Estimated by a model fitted to DFT

crystal	system	functional	result
alpha-quartz SiO2	Na_i-P_Si complex	estimated HSE06	Eb for P_Si[+] + Na_i[+] ⇌ (P_Si–Na_i)[2+] (energy released on pairing) -1.29 eV
polar orthorhombic HfO2	interstitial Fe (Fe_i) diffusion, charge state +2	ML-estimated r²SCAN	migration barrier 2.64 eV